Surrogate-model predictions

formula & symmetry & system & theory & remark & result \\
\hline
wurtzite ZnO & P63mc & Ti on Zn's site next to interstitial Li & surrogate DFT-HSE06 & shallow levels aren't counted & (+3/+2) triple donor level above the valence band 1.86 eV \\
3C-SiC & F-43m, No. 216 & B_Si–Be_Si complex & estimated DFT-HSE06 & shallow levels aren't counted & (-2/-3) triple acceptor level above the valence band 2.05 eV \\